Surrogate-model predictions for materials that may not exist.

We ran ML-r2SCAN on Zn4WAl5 in #123 and found that its C66 is 75.0 GPa.